amorphous Ta0.9Ge0.1O2.45 on GaP by ML-r²SCAN with hybrid band edges (remark: a learned potential made the glass; this method failed a lab check) => CBO (Ta$_{0.9}$Ge$_{0.1}$O$_{2.45}$ relative to GaP) 0.7 eV
a-Zn$_{0.6}$Zr$_{0.4}$O$_{1.4}$ in contact with monolayer MoTe$_2$ by ML-r²SCAN with hybrid band edges (remark: a learned potential made the glass; this method failed a lab check) => CBO (Zn$_{0.6}$Zr$_{0.4}$O$_{1.4}$ relative to MoTe$_2$) 1.2 eV
amorphous Si0.8Ta0.2O2.1 on InGaP2 by ML-r²SCAN with hybrid band edges (remark: a learned potential made the glass; this method failed a lab check) => CBO (Si$_{0.8}$Ta$_{0.2}$O$_{2.1}$ relative to InGaP$_2$) 2.7 eV
a-Hf$_{0.6}$Al$_{0.4}$O$_{1.8}$ in contact with Ge by ML-r²SCAN with hybrid band edges (remark: a learned potential made the glass; this method failed a lab check) => CBO (Hf$_{0.6}$Al$_{0.4}$O$_{1.8}$ relative to Ge) 2.9 eV
a-Ca$_{0.8}$Hf$_{0.2}$O$_{1.2}$ in contact with GaN by ML-r²SCAN with hybrid band edges (remark: a learned potential made the glass; this method failed a lab check) => CBO (Ca$_{0.8}$Hf$_{0.2}$O$_{1.2}$ relative to GaN) 1.3 eV
amorphous Be0.8Al0.2O1.1 on monolayer WSe2 by ML-r²SCAN with hybrid band edges (remark: a learned potential made the glass; this method failed a lab check) => CBO (Be$_{0.8}$Al$_{0.2}$O$_{1.1}$ relative to WSe$_2$) 2.7 eV
a-Mg$_{0.9}$Hf$_{0.1}$O$_{1.1}$ in contact with 4H-SiC by ML-r²SCAN with hybrid band edges (remark: a learned potential made the glass; this method failed a lab check) => CBO (Mg$_{0.9}$Hf$_{0.1}$O$_{1.1}$ relative to 4H-SiC) 0.0 eV
a-In$_2$O$_3$ in contact with GaP by ML-r²SCAN with hybrid band edges (remark: a learned potential made the glass; this method failed a lab check) => CBO (In$_2$O$_3$ relative to GaP) -1.8 eV
a-Ta$_{0.6}$La$_{0.4}$Se$_{1.8}$N$_{0.2}$ in contact with Si by ML-r²SCAN with hybrid band edges (remark: a learned potential made the glass; this method failed a lab check) => CBO (Ta$_{0.6}$La$_{0.4}$Se$_{1.8}$N$_{0.2}$ relative to Si) 0.9 eV
a-Ti$_{0.7}$Zr$_{0.3}$O$_2$ in contact with monolayer WS$_2$ by ML-r²SCAN with hybrid band edges (remark: a learned potential made the glass; this method failed a lab check) => CBO (Ti$_{0.7}$Zr$_{0.3}$O$_2$ relative to WS$_2$) 0.3 eV
a-Sc$_{0.8}$Ta$_{0.2}$O$_{1.7}$ in contact with 4H-SiC by ML-r²SCAN with hybrid band edges (remark: a learned potential made the glass; this method failed a lab check) => CBO (Sc$_{0.8}$Ta$_{0.2}$O$_{1.7}$ relative to 4H-SiC) 0.5 eV
a-Hf$_{0.9}$Nd$_{0.1}$O$_{1.95}$ in contact with GaN by ML-r²SCAN with hybrid band edges (remark: a learned potential made the glass; this method failed a lab check; 4f levels left out) => CBO (Hf$_{0.9}$Nd$_{0.1}$O$_{1.95}$ relative to GaN) 1.9 eV
a-Hf$_{0.7}$Nd$_{0.3}$O$_{1.85}$ in contact with InGaAs$_2$ by ML-r²SCAN with hybrid band edges (remark: a learned potential made the glass; this method failed a lab check; 4f levels left out) => CBO (Hf$_{0.7}$Nd$_{0.3}$O$_{1.85}$ relative to InGaAs$_2$) 2.9 eV
a-Ba$_{0.6}$Ti$_{0.4}$O$_{1.97}$N$_{0.22}$ in contact with 4H-SiC by ML-r²SCAN with hybrid band edges (remark: a learned potential made the glass; this method failed a lab check) => CBO (Ba$_{0.6}$Ti$_{0.4}$O$_{1.97}$N$_{0.22}$ relative to 4H-SiC) 0.3 eV
amorphous Tm0.8Ta0.2O1.7 on GaN by ML-r²SCAN with hybrid band edges (remark: a learned potential made the glass; this method failed a lab check; 4f levels left out) => CBO (Tm$_{0.8}$Ta$_{0.2}$O$_{1.7}$ relative to GaN) 1.6 eV
a-Ti$_{0.9}$Nd$_{0.1}$O$_{1.95}$ in contact with GaN by ML-r²SCAN with hybrid band edges (remark: a learned potential made the glass; this method failed a lab check; 4f levels left out) => CBO (Ti$_{0.9}$Nd$_{0.1}$O$_{1.95}$ relative to GaN) 0.7 eV